Machine-learning estimates, not calculations

formula, functional, remark, work of separation (WoS) [J/m2]
Mo2GaC(0001) (P63/mmc) grown on MgCl2(0001) (P-3m1), estimated r2SCAN+rVV10, this method failed a lab check: work of separation, 0.37
Ti(10-11) (P63/mmc) grown on YbHg(110) (Pm-3m), estimated r2SCAN+rVV10, -, 2.6
R-3m Bi(0001) on F-43m AgI(111)A, estimated r2SCAN+rVV10, this method failed a lab check: work of separation, 0.4
PaN(100) (Fm-3m) grown on V(111) (Im-3m), estimated r2SCAN+rVV10, -, 3.66